According to ML-r2SCAN+rVV10 with HSE06 band edges, the cubic ZnS(110)/rhombohedral ZnSnF6(11-20) heterojunction has a barrier height for holes going from the film to the substrate of 4.06 eV.
According to ML-r2SCAN+rVV10 with HSE06 band edges, the cubic TiNiSn(110)/rhombohedral KNdTe2(10-14) heterojunction (remark: 4f levels left out) has a barrier height for holes going from the film to the substrate of 0.73 eV.